Surrogate-model predictions

[estimated r2SCAN+rVV10] Fe(110) (Im3̄m)/Cu₃Ge(100) (Pmmn) stack: work of separation = 3.76 J/m²
[estimated r2SCAN+rVV10] ZnO(101̄0) (P6₃mc)/Ca₂Sn(001) (Pnma) stack: work of separation = 1.82 J/m²
[estimated r2SCAN+rVV10] NiSb(101̄0) (P6₃/mmc)/TlF(001) (Pbcm) stack (remark: this method failed a lab check: work of separation): work of separation = 0.32 J/m²
[estimated r2SCAN+rVV10] Pnnm NiSb2(101) on Im-3m W(100): work of separation = 3.18 J/m²